Values estimated by a neural network for possibly hypothetical materials.

Ti2CuRh18Pb3 in P4/mmm
functional: ML-r2SCAN meta-GGA
bulk modulus B: 204 GPa